Neural-network predictions for real and hypothetical materials.

With ML-r2SCAN, we obtain for orthorhombic CaCuRhTe<sub>4</sub> (Imma) a heat of formation of -0.60 eV atom⁻¹.